Rough figures, taken from calculations and perturbed at random

One O atom in an interstitial position adjacent to a single O interstitial in Si-I was studied in approximate HSE06, where its binding energy (positive if they attract) (Fermi level at the valence band's top) equals 0.33 eV.
F on O's site next to Si on Hf's site in HfO2 (Pca21) was studied in approximate HSE06, where its complex binding energy, F_O(+1) + Si_Hf(0) → F_O–Si_Hf(+1) equals 0.63 eV.
Within approximate HSE06, an interstitial Zn atom with the Cu-on-Zn substitution as its nearest neighbour in wurtzite ZnO (P63mc) is found to have a defect-pair binding energy for Cu_Zn(0) + Zn_i(+2) + e⁻ → Cu_Zn–Zn_i(+1) of 2.13 eV.
The Si_Ga-Zn_Ga pair in β-Ga2O3 was studied in approximate HSE06, where its pair binding energy (Si_Ga(+1) + Zn_Ga(-1) → Si_Ga–Zn_Ga(0)) equals 0.95 eV.
An interstitial Na atom and substitutional Ga on the Si site on neighbouring sites in α-quartz SiO2 was studied in approximate HSE06 (remark: the host may rearrange around Ga_Si–Na_i(-2); Ga_Si–Na_i(-2) may not be converged; some electrons of Ga_Si–Na_i(-2) may be the host's own; the host may rearrange around Na_i(-1)), where its stabilization energy of the pair in Ga_Si(-1) + Na_i(-1) → Ga_Si–Na_i(-2) equals 0.8 eV.
A nearest-neighbor pair of a gallium vacancy and oxygen replacing an arsenic atom in ZB GaAs was studied in approximate HSE06 (remark: v_Ga can rearrange into a lower defect), where its binding energy for all-neutral constituents equals 2.42 eV.